Properties of Ba0.95Dy0.05Fe2As2
ML-estimated Debye temperature: 283 K